Machine-learning estimates, not calculations

| crystal | theory | remark | work of separation W_sep [J m⁻²] |
|---|---|---|---|
| Cmcm YSi(010) on P63/mmc SrCuAs(11-20) | ML-estimated r2SCAN+rVV10 | this method failed a lab check: work of separation | 1.4 |
| I4/mmm In(001) on I4/mmm Ba2SnO4(001) | ML-estimated r2SCAN+rVV10 | this method failed a lab check: work of separation | 0.6 |
| MoP(101̄1) (P6̄m2)/Ar(110) (Fm3̄m) | ML-estimated r2SCAN+rVV10 | this method failed a lab check: work of separation | 0.3 |
| NbB₂(101̄1) (P6/mmm)/ThSe₂(101) (Pnma) | ML-estimated r2SCAN+rVV10 | this method failed a lab check: work of separation | 0.9 |
| Rh₂P(111) (Fm3̄m)/TeO₂(110) (P4₁2₁2) | ML-estimated r2SCAN+rVV10 | this method failed a lab check: work of separation | 0.9 |
| F-43m GaSb(111)B on R-3m TlSbTe2(0001) | ML-estimated r2SCAN+rVV10 | - | 0.5 |
| PdAs₂(100) (Pa3̄)/Pt₆Si₅(001) (P2₁/m) | ML-estimated r2SCAN+rVV10 | - | 2.1 |
| Ta₂C(011̄1) (P3̄m1)/MgH₂(101) (P4₂/mnm) | ML-estimated r2SCAN+rVV10 | this method failed a lab check: work of separation | 2.1 |
| Cmcm YSi(010) on P63mc ZnS(10-10) [4H polytype] | ML-estimated r2SCAN+rVV10 | this method failed a lab check: work of separation | 1.6 |
| Pm-3n Mo3Ga(100) on P63mc CdBr2(0001) [4H polytype] | ML-estimated r2SCAN+rVV10 | this method failed a lab check: work of separation | 0.6 |
| Cu₃Sn(001) (Pmmn)/HfW₂(100) (Fd3̄m) | ML-estimated r2SCAN+rVV10 | - | 3.6 |
| ThP(100) (Fm3̄m)/In(101) (I4/mmm) | ML-estimated r2SCAN+rVV10 | - | 1.2 |
| BaNb₄O₆(001) (P4/mmm)/SrS₂(001) (I4/mcm) | ML-estimated r2SCAN+rVV10 | this method failed a lab check: work of separation | 2 |
| Fm-3m Al(110) on P63/mmc AgAlO2(10-10) | ML-estimated r2SCAN+rVV10 | this method failed a lab check: work of separation | 2.1 |
| PtSi(011) (Pnma)/Ni₅Ge₃(110) (C2) | ML-estimated r2SCAN+rVV10 | - | 3 |
| Ti₂C(110) (Fd3̄m)/AgAlO₂(101̄0) (P6₃/mmc) | ML-estimated r2SCAN+rVV10 | this method failed a lab check: work of separation | 2.7 |
| I41md NbAs(001) on R-3m RbHoS2(0001) | ML-estimated r2SCAN+rVV10 | this method failed a lab check: work of separation | 0.3 |
| YMg(100) (Pm3̄m)/Sc₂Si₂O₇(110) (C2/m) | ML-estimated r2SCAN+rVV10 | this method failed a lab check: work of separation | 1.4 |
| TaB₂(0001) (P6/mmm)/CuGaSe₂(101) (I4̄2d) | ML-estimated r2SCAN+rVV10 | this method failed a lab check: work of separation | 2.8 |
| ScB₂(101̄1) (aluminium diboride structure)/Ru(0001) interface | ML-estimated r2SCAN+rVV10 | this method has passed no lab check, and failed one on pairs that react | 4.2 |
| Na₂Te(110) (Fm3̄m)/ZnSnSb₂(110) (I4̄2d) | ML-estimated r2SCAN+rVV10 | - | 0.5 |
| TiB(101) (FeB structure)/Al₃Sc(111) interface | ML-estimated r2SCAN+rVV10 | this method has passed no lab check, and failed one on pairs that react | 3.3 |
| FePt(100) (P4/mmm)/Tb₂O₂Te(102) (I4/mmm) | ML-estimated r2SCAN+rVV10 | this method failed a lab check: work of separation | 2 |
| Fe(110) (Im3̄m)/Sc₂S₃(001) (Fddd) | ML-estimated r2SCAN+rVV10 | this method failed a lab check: work of separation | 1.6 |
| P-3m1 Sb2Te(0001) on Fm-3m InTe(111) | ML-estimated r2SCAN+rVV10 | - | 0.8 |
| Fm-3m Pt(100) on I4/mcm Ba3TiS5(001) | ML-estimated r2SCAN+rVV10 | this method failed a lab check: work of separation | 1.7 |
| Sm₂O₂Se(011̄1) (P3̄m1)/AlGaN₂(010) (Pmc2₁) [wurtzite (10-10)] | ML-estimated r2SCAN+rVV10 | - | 1.2 |
| RbAu(110) (Pm3̄m)/GeO₂(110) (P4₂/mnm) | ML-estimated r2SCAN+rVV10 | - | 0.7 |
| IrSi(010) (Pnma)/Sr₂Ru₃O₁₀(100) (C2/m) | ML-estimated r2SCAN+rVV10 | - | 2.9 |
| P-3m1 Ba5Ta4O15(0001) on R-3m Ba3Nb2O8(0001) | ML-estimated r2SCAN+rVV10 | - | 1.5 |
| HfN(001) (rock salt structure)/Na(110) interface | ML-estimated r2SCAN+rVV10 | this method has passed no lab check, and failed one on pairs that react | 0.8 |
| ScSi(111) (Cmcm)/Ag(100) (Fm3̄m) | ML-estimated r2SCAN+rVV10 | - | 1.9 |